Calculated results with some random noise added

| crystal | symmetry | system | method | E_bind (Si_{Hf}[0] + Y_{Hf}[−1] → (Si_{Hf}–Y_{Hf})[−1], isolated defects minus complex) [eV] |
|---|---|---|---|---|
| HfO₂ | Pca2₁ | (Si_{Hf}–Y_{Hf}) defect complex | approximate HSE06 | 0.45 |